# A fitted model's guesses for possibly hypothetical materials

ML-r²SCAN run on Mg3Ni20B6 (P-6) finished: Drude plasma frequency calculated with r2SCAN = 2.56 eV